* CdZnCl4 [#12]: ML-HSE06 hybrid DFT predicted band-gap energy 5.02 eV
* C9H17B9FeO2 [P-1]: ML-HSE06 hybrid DFT predicted band-gap energy 4.09 eV
* FrGeAt2I [#15]: ML-HSE06 hybrid DFT predicted band-gap energy 1.26 eV
* Zr6CuO [#2]: ML-HSE06 hybrid DFT predicted band-gap energy 0.00 eV
* Ti3HfO8 [#115]: ML-HSE06 hybrid DFT predicted band-gap energy 3.83 eV
* IrSbSe [#14]: ML-HSE06 hybrid DFT predicted band-gap energy 1.49 eV
* Al5As2PS3 [#25]: ML-HSE06 hybrid DFT predicted band-gap energy 2.41 eV
* BiIrS [P213]: ML-HSE06 hybrid DFT predicted band-gap energy 1.40 eV